Formula; Symmetry; Theory; Remark; Result
La₅Te₂NS₄; C2/m, No. 12; ML-r²SCAN; -; static dielectric constant 19
Al3Sr on amorphous HfO2; -; ML-r²SCAN; "a learned potential made the glass; this method failed a lab check"; effective work function 3.3 eV